Surrogate-model predictions for real and hypothetical materials (not first-principles results)

C15H18NOP (P2_1, monoclinic) by ML-DFT (r2SCAN) → r2SCAN band gap without spin-orbit coupling 3.46 eV
CaMg4Be3Ge4Se16 (P21) by ML-DFT (r2SCAN) → r2SCAN band gap without spin-orbit coupling 2.11 eV
Ca3InP3 (P6_3/m, hexagonal) by ML-DFT (r2SCAN) → r2SCAN band gap without spin-orbit coupling 1.30 eV
K2BF5 (Cmcm, orthorhombic) by ML-DFT (r2SCAN) → r2SCAN band gap without spin-orbit coupling 7.65 eV
BaHfSe3 (C2/m, monoclinic) by ML-DFT (r2SCAN) → r2SCAN band gap without spin-orbit coupling 0.58 eV
C14H15NO4 (P-1) by ML-DFT (r2SCAN) → r2SCAN band gap without spin-orbit coupling 2.71 eV
C22H8F14N2O4 (P-1) by ML-DFT (r2SCAN) → r2SCAN band gap without spin-orbit coupling 2.42 eV
Ca2ScO3H (P4/nmm) by ML-DFT (r2SCAN) → r2SCAN band gap without spin-orbit coupling 4.05 eV